Estimates for ideal, clean interfaces

[estimated r2SCAN+rVV10] Ca4Sb2O(001) [I4/mmm]/YPtSb(100) [F-43m] junction: work of separation per unit area = 1.59 J m-2
[estimated r2SCAN+rVV10] Im-3m W(110) on R-3m Sr2NI(0001) (remark: this method failed a lab check: work of separation): work of separation per unit area = 0.36 J m-2
[estimated r2SCAN+rVV10] Cmcm VB(010) on I4/mmm Bi2O2Te(103) (remark: this method failed a lab check: work of separation): work of separation per unit area = 2.98 J m-2
[estimated r2SCAN+rVV10] Sn(110) [I41/amd]/SrMg2N2(10-11) [P-3m1] junction (remark: this method failed a lab check: work of separation): work of separation per unit area = 0.8 J m-2
[estimated r2SCAN+rVV10] HfMo2(100) [Fd-3m]/VB(010) [Cmcm] junction: work of separation per unit area = 4.9 J m-2
[estimated r2SCAN+rVV10] Al(001)–VB(101) interface (remark: this method has passed no lab check, and failed one on pairs that react): interface separation energy = 3.37 J m-2
[estimated r2SCAN+rVV10] ThTe(111) [Pm-3m]/SiO2(10-10) [P3221] junction (remark: this method failed a lab check: work of separation): work of separation per unit area = 3.23 J m-2
[estimated r2SCAN+rVV10] MoS2(0001) [P63/mmc]/PbI2(0001) [P63mc] junction: work of separation per unit area = 0.22 J m-2
[estimated r2SCAN+rVV10] Cmcm InVO4(010) on Ibam Ba2ZnSb2(011): work of separation per unit area = 1.43 J m-2
[estimated r2SCAN+rVV10] MoP2(010) [Cmc21]/CsHgF3(100) [Pm-3m] junction (remark: this method failed a lab check: work of separation): work of separation per unit area = 1.23 J m-2
[estimated r2SCAN+rVV10] BaMoO3(111) [Pm-3m]/YPt3(100) [Pm-3m] junction: work of separation per unit area = 3.85 J m-2
[estimated r2SCAN+rVV10] InS(101) [Pnnm]/Ag2SeO4(001) [Fddd] junction: work of separation per unit area = 0.97 J m-2
[estimated r2SCAN+rVV10] Pm-3m YAg(100) on P63/mmc La(0001): work of separation per unit area = 2.03 J m-2
[estimated r2SCAN+rVV10] RbSmSe2(10-14) [R-3m]/ZnS(110) [F-43m] junction: work of separation per unit area = 0.37 J m-2
[estimated r2SCAN+rVV10] VTc(111) [Pm-3m]/PtSn(10-10) [P63/mmc] junction: work of separation per unit area = 3.1 J m-2
[estimated r2SCAN+rVV10] ScPt(110) [Pm-3m]/LaBi(100) [Fm-3m] junction: work of separation per unit area = 1.62 J m-2